Approximate values from a learned model for real and hypothetical materials (not first-principles results).

formula & space group & case & functional & remark & result \\
\hline
SrSn0.25Ti0.75O3/AgTaO3 on AgNbO3(001) & - & - & an ML model of a dielectric-dependent hybrid + SOC & this method failed a lab check & electron barrier from the first layer into the second 0.08 eV \\
trigonal SrSiTeO$_6$(0001) surface & #163 & from the bulk band edges & ML-r²SCAN & - & ionization potential 4.44 eV \\
rhombohedral LiNi$_{27}$Ge$_9$Te$_{18}$ & #160 & - & ML-r2SCAN+rVV10 & - & estimated band gap 0.00 eV \\
LaZn3In & Cmme & - & ML-r²SCAN & - & bulk modulus 72 GPa \\
GaZrN2 & P4/mmm & (001) surface & ML-BEEF-vdW, on RPBE's structures & - & adsorption energy of CH3 by BEEF-vdW 0.39 eV \\
amorphous TiO$_2$-Nb$_2$O$_5$ (molar ratio 80.2:19.8) & - & - & ML-r2SCAN+rVV10 & a learned potential made the glass & formation energy -3.13 eV/atom \\
tetragonal MgGeSb$_2$(110) surface & #122 & - & ML-RPBE & - & adsorption energy of CO by RPBE -0.42 eV \\
trigonal K$_2$TeS$_3$ & #147 & - & ML-HSE & - & electronic permittivity 3.74 \\
hexagonal Y$_9$Ag$_7$Pt$_7$Rh & #189 & - & ML-r²SCAN & - & resistivity at 300 K 33.5 μΩ cm \\
monoclinic Zn$_4$PS$_2$Cl(010) surface & #7 & - & ML-r²SCAN & - & surface energy 0.39 J/m² \\
interface of Si$_{0.125}$Ge$_{0.875}$ with Si$_{0.34375}$Ge$_{0.65625}$ on Si$_{0.75}$Ge$_{0.25}$(001) & - & - & ML-HSE06 + SOC & this method failed a lab check & electron barrier from the first layer into the second -0.09 eV \\
crystalline W$_3$TiN$_4$–a-HfO$_2$ interface & - & - & ML-r²SCAN & a learned potential made the glass & unrelaxed work of separation 2.39 J/m² \\
monoclinic Sr$_{24}$Hf$_3$GeO$_{32}$ & #14 & - & ML-HSE & - & estimated band gap 4.56 eV \\
Li5Sb5Te6O9 & Pnma & - & ML-r²SCAN & - & shear modulus 16.9 GPa \\
GaN/a-Mg$_{0.5}$Y$_{0.5}$O$_{1.07}$N$_{0.12}$ interface & - & - & ML-r2SCAN with hybrid band edges & a learned potential made the glass; this method failed a lab check & electron barrier 1.02 eV \\
monoclinic CrMo$_2$W$_2$O$_{15}$ & #14 & aluminum replacing chromium, in the growth that favours it most & ML-r2SCAN with HSE06 band edges & further charges may be stable & formation energy with Fermi level in mid gap 2.13 eV \\
cubic PdAl$_2$ & #225 & migration of the aluminum vacancy, path: the easiest & ML-r2SCAN on a learned potential's paths & - & migration barrier 0.92 eV \\
orthorhombic Ba$_2$TeIrW$_3$Se$_7$ & #23 & - & ML-r2SCAN+D4 & - & bulk modulus 54 GPa \\
Pt3Al on amorphous SiO2 & - & - & ML-r²SCAN & a learned potential made the glass; this method failed a lab check & effective work function 4.87 eV \\
BaCa2I6 & C2/c & - & ML-r2SCAN+rVV10 & - & energy of formation -1.91 eV per atom \\
interface of β-Al$_{0.5}$Ga$_{1.5}$O$_3$ with β-Al$_{0.75}$In$_{0.5}$Ga$_{0.75}$O$_3$ on β-Al$_{0.5}$In$_{0.25}$Ga$_{1.25}$O$_3$($\bar{2}$01) & - & - & an ML model of a dielectric-dependent hybrid + SOC & this method failed a lab check & electron barrier from the first layer into the second -0.07 eV \\
interface of Zn$_{0.3125}$Mg$_{0.6875}$S$_{0.625}$Se$_{0.375}$ with In$_{0.4375}$Ga$_{0.5625}$As$_{0.3125}$P$_{0.6875}$ on GaAs(001) & - & - & ML-HSE06 + SOC & this method failed a lab check & hole barrier from the first layer into the second -1.57 eV \\
Be2AlO2N & Cmc21 & - & ML-r2SCAN+rVV10 & - & energy of formation -2.51 eV per atom \\
monoclinic Mg$_2$Cu$_2$TeO$_6$Br$_2$ & #14 & - & ML-r²SCAN & - & hole mass 5.1 m_e \\